Surrogate-model predictions

β-Si3N4 (P63/m), K–Ta defect pair (K_Si–Ta_Si) by ML-estimated HSE06 => binding energy Eb for neutral pair from neutral constituents (positive means attraction) 3.98 eV
sinoite (Si2N2O), As–vacancy defect pair (As_N–v_N) by surrogate HSE06 => binding energy Eb for (As_N-v_N) (q = +3) from As_N (q = +2) + v_N (q = +1) (positive means attraction) 0.05 eV
corundum (Al2O3), Ba–Fe defect pair (Ba_Al–Fe_Al) by estimated HSE06 => binding energy Eb for (Ba_Al-Fe_Al) (q = 0) from Ba_Al (q = 0) + Fe_Al (q = 0) (positive means attraction) 0.92 eV
2H-MoS2 (P63/mmc), Co–Ni defect pair (Co_i–Ni_i) by surrogate HSE06 => binding energy Eb for (Co_i-Ni_i) (q = 0) from Co_i (q = 0) + Ni_i (q = 0) (positive means attraction) 0.12 eV
3C-SiC (F-43m), Sc–Sn defect pair (Sc_Si–Sn_C) by estimated HSE06 => binding energy Eb for (Sc_Si-Sn_C) (q = +3) from Sc_Si (q = +1) + Sn_C (q = +2) (positive means attraction) 1.8 eV
hafnium oxide HfO2 (Pca21), Br–O defect pair (Br_O–O_i) by estimated HSE06 => binding energy Eb for (Br_O-O_i) (q = +1) from Br_O (q = +1) + O_i (q = 0) (positive means attraction) 0.39 eV
β-Ga2O3 (C2/m), Hf–Ni defect pair (Hf_Ga–Ni_i) by ML-estimated HSE06 => binding energy Eb for (Hf_Ga-Ni_i) (q = +1) from Hf_Ga (q = +1) + Ni_i (q = 0) (positive means attraction) 0.05 eV
zinc oxide ZnO, Ta–vacancy defect pair (Ta_Zn–v_Zn) by ML-predicted HSE06 => binding energy Eb for EF at midgap (positive means attraction) 3.2 eV
rutile SnO2 (P42/mnm), Be–Si defect pair (Be_Sn–Si_Sn) by ML-predicted HSE06 => binding energy Eb for (Be_Sn-Si_Sn) (q = 0) from Be_Sn (q = 0) + Si_Sn (q = 0) (positive means attraction) 0.86 eV
h-BN (P63/mmc), Mn–Ni defect pair (Mn_i–Ni_i) by ML-estimated HSE06 => binding energy Eb for (Mn_i-Ni_i) (q = 0) from Mn_i (q = 0) + Ni_i (q = 0) (positive means attraction) 1.84 eV
fluorite CaF2, As–Mo defect pair (As_Ca–Mo_Ca) by estimated HSE06 => binding energy Eb for EF at the CBM (positive means attraction) 0.44 eV
gallium nitride GaN, Ca–Co defect pair (Ca_Ga–Co_i) by ML-estimated HSE06 => binding energy Eb for neutral pair from neutral constituents (positive means attraction) 3.51 eV